{"formula": "monoclinic MgGa2TeSe6", "sg": "C2/c, No. 15", "xc": "ML-r2SCAN+rVV10", "hole effective mass mp* [mₑ]": 0.97}
{"formula": "orthorhombic KAuS5", "sg": "Ibam, No. 72", "xc": "ML-r²SCAN", "hole effective mass mp* [mₑ]": 2.33}
{"formula": "LiGaS2", "sg": "I-42d", "xc": "ML-r2SCAN, averaged at 300 K, over all directions", "average hole effective mass [mₑ]": 0.94}
{"formula": "cubic Al9Br14O3F7", "sg": "P23, No. 195", "xc": "ML-r²SCAN", "hole effective mass mp* [mₑ]": 12.7}
{"formula": "Zr3Be5Si2O15", "sg": "P212121", "xc": "ML-r²SCAN", "hole effective mass mp* [mₑ]": 8.0}
{"formula": "monoclinic SrAgAlTe3", "sg": "P2_1/m, No. 11", "xc": "ML-r2SCAN+rVV10", "hole effective mass mp* [mₑ]": 0.50}
{"formula": "monoclinic Ca2Zn(PO4)2", "sg": "P2_1/c, No. 14", "xc": "ML-r2SCAN+U", "hole effective mass mp* [mₑ]": 11.4}
{"formula": "rhombohedral TlTaF6", "sg": "R-3m, No. 166", "xc": "ML-r²SCAN", "hole effective mass mp* [mₑ]": 1.89}
{"formula": "trigonal CePaMoO6", "sg": "P-31c, No. 163", "xc": "ML-r2SCAN+U", "hole effective mass mp* [mₑ]": 5.1}
{"formula": "triclinic Y4Rh5VO15", "sg": "P1, No. 1", "xc": "ML-r2SCAN+U", "hole effective mass mp* [mₑ]": 7.2}
{"formula": "rhombohedral Rb4CaP2", "sg": "R-3m, No. 166", "xc": "ML-r²SCAN", "hole effective mass mp* [mₑ]": 3.5}
{"formula": "Tl2OsBr6", "sg": "I4/mmm", "xc": "ML-r2SCAN+rVV10", "hole effective mass mp* [mₑ]": 2.93}
{"formula": "CaGa2N2", "sg": "Amm2", "xc": "ML-r²SCAN", "hole effective mass mp* [mₑ]": 0.60}
{"formula": "C6H16Ag2F4N2", "sg": "Pc", "xc": "ML-r2SCAN+rVV10", "hole effective mass mp* [mₑ]": 2.98}
{"formula": "Rb2Li2CeO4", "sg": "C2/m", "xc": "ML-r²SCAN", "hole effective mass mp* [mₑ]": 5.3}
{"formula": "Ca4N2HI", "sg": "R-3m", "xc": "ML-r2SCAN+rVV10", "hole effective mass mp* [mₑ]": 8.7}